Predictions of a model fitted to DFT (not calculations).

Nb$_{4}$C$_{3}$N [Pm$\bar{3}$m] | ML-r2SCAN | σ$_{abs}$/V for a small spherical nanoparticle in water at λ = 400–700 nm 25.8 μm²/μm³
LaCa2MgZn4 [R-3m] | ML-r2SCAN | optical reflectivity R at 550 nm 63.9 %
Tl$_{3}$TeO$_{3}$F$_{3}$ [R3m] | ML-r2SCAN | first moment of the normalized phonon density of states 216 cm-1
BiGa$_{3}$Sb$_{2}$Se$_{3}$ [Imm2] | ML-r2SCAN | magnetic moment 0.000 μ_B/atom
Mg$_{2}$Cu$_{2}$Sr$_{3}$O$_{5}$S$_{2}$ [I4/mmm] | ML-r2SCAN | high-frequency edge of the phonon DOS 677 cm-1
Ta2CoO6 [P42/mnm] | ML-r2SCAN+U and HSE06 | normal-incidence reflectance below the band gap 0.139
NiPd$_{2}$Pt$_{2}$ [P4/mbm] | ML-r2SCAN | tensile modulus 196 GPa
LiK$_{2}$P [P6$_{3}$/mmc] | ML-r2SCAN+rVV10 | cohesive energy (E$_{coh}$) 2.25 eV per atom